Rough figures, taken from calculations and perturbed at random

monoclinic HfO2 in P21/c, Ta_Hf-Zr_Hf pair
functional: approximate HSE06
binding energy associated with Ta_Hf(0) + Zr_Hf(0) → Ta_Hf–Zr_Hf(0): -0.13 eV